Surrogate-model predictions

Crystal & Case & Functional & Result \\
\hline
Cu2O & Y atom at an interstitial site [+3], cuprite & ML-HSE06 & energy barrier for diffusion (excluding formation) 0.94 eV \\
quartz-type GeO2 & interstitially diffusing N in charge state 0 & ML-predicted r2SCAN & kinetic barrier to long-range diffusion 1.39 eV \\